compound, space group, functional, resistivity–mean free path product (ρλ) [×10⁻¹⁶ Ω m²]
CaBe13, No. 226, ML-r²SCAN, 29.9
ScTiCN, No. 123, ML-r²SCAN, 37.6
Ti3TaIr12, No. 123, ML-r²SCAN, 10.0
Sr4PtGa, No. 15, ML-r²SCAN, 40.6
Y5Zr5Si2Bi8, No. 87, ML-r2SCAN+rVV10, 33.0
CoRh6Zn, No. 123, ML-r²SCAN, 8.6
CuAg2Sn, No. 59, ML-r²SCAN, 12.7
Ba3Zn2Ag2Au4, P-3m1, ML-r²SCAN, 24.4
Al2Fe3Ni, No. 166, ML-r²SCAN, 11.6
SnZrPtAg, No. 216, ML-r²SCAN, 15.2
Li3In3Sn5, No. 186, ML-r²SCAN, 83
Sr2CaRh, No. 63, ML-r2SCAN+rVV10, 27.5
Cu2PIrRh, No. 37, ML-r²SCAN, 18.7
Ca2PdZn6, P-3m1, ML-r²SCAN, 14.0
BaZr4O8, No. 166, ML-r2SCAN+rVV10, 44.6
Hf24Ni14SnPt24Pb, C2221, ML-r²SCAN, 30.4
Ti5Si2Te, No. 140, ML-r²SCAN, 19.6
Ba3ErMg15ZnSn6, P4/mmm, ML-r²SCAN, 42.5
LaPd2PtC, No. 6, ML-r²SCAN, 20.5
YTi3P4, No. 156, ML-r²SCAN, 24.2
Ba8NPt3, R-3m, ML-r2SCAN+rVV10, 45.9
La3Pt2ZnIn3, P-62m, ML-r²SCAN, 27.2
Mn4Fe2Ga3, No. 164, ML-r²SCAN, 11.3
La2MgAg3Al4, P-4m2, ML-r²SCAN, 14.7